According to ML-DFT-r2SCAN, monoclinic C40H32N2O2 (No. 5) (remark: without LO-TO splitting) has a top zone-centre optical mode of 3303 cm-1. At the ML-HSE06 with spin–orbit coupling level, the InP–Zn0.3125Cd0.1875Mg0.5Se0.75Te0.25 heterointerface on a (001) InP substrate (remark: this method failed a lab check) shows a CBO (Zn0.3125Cd0.1875Mg0.5Se0.75Te0.25 relative to InP) of 0.5 eV. According to ML-DFT-r2SCAN, the interchange of one Ga atom and one La atom in orthorhombic La3Ga2Al3 intermetallic (No. 63) (charge: 0) has a swap energy ΔE_swap for two nearby atoms of 2.8 eV. According to ML-DFT-r2SCAN, Ni4RuZn5 (Pmmm) has a bulk modulus B of 174 GPa. At the ML-r2SCAN+rVV10 level, amorphous Zr–Si–O (25 at.% Zr, 8.3 at.% Si and 66.7 at.% O) (remark: a learned potential made the glass) shows a modulus of elasticity of 118 GPa. At the ML-DFT-HSE06 level, rhombohedral CuCo2NiCr8S16 (No. 160) shows an estimated energy band gap of 0.4 eV. According to ML-r2SCAN with HSE06 band edges, interstitial H in AgMg2GaS4 (I-42m) (remark: further charges may be stable) has a (+1/0) donor level above the valence band of 2.2 eV. According to ML-DFT-r2SCAN, orthorhombic sodium cadmium chloride NaCdCl3 (No. 62) (temperature: 300) has an isotopically pure average lattice thermal conductivity at room temperature (r2SCAN, BTE) of 0.9 W/m-K. At the ML-r2SCAN with HSE06's shift level, amorphous SiSbTeS (atomic ratio Si:Sb:Te:S = 48:4:39:9) (remark: a learned potential made the glass; this method failed a lab check) shows an estimated Tauc-plot optical bandgap of 1.2 eV. According to ML-r2SCAN and r2SCAN+rVV10, tetragonal Zn2SnAs2P4 (No. 119) has a static k value of 14. According to ML-r2SCAN+rVV10, P42/mnm SnO2(110) on Pnma LaAsTe(100) (remark: this method failed a lab check) has a work of separation of 1.3 J/m². According to ML-r2SCAN+rVV10 with HSE06 band edges, Fd-3m Fe3O4(100) on P42/nmc ZrO2(001) (remark: this method failed a lab check) has a φ_Bn of 1.5 eV. At the ML-r2SCAN+rVV10 with HSE06 band edges level, Al(111)/SiO2(001) (α-cristobalite structure) shows a φ_Bn of 2.8 eV. At the ML-DFT-HSE06 level, monoclinic CaNiGe2O6 (No. 14) shows a high-frequency dielectric constant of 3.4. According to ML-DFT-r2SCAN, a single phosphorus impurity atom in face-centered cubic Al has a solution enthalpy referenced to the pure solute element of 0.7 eV. At the ML-DFT-r2SCAN level, Hf3Mo/ZrO2, interfacial oxygen 4.5 nm⁻² (remark: a learned potential made the glass) shows an unrelaxed work of adhesion of 3.9 J/m².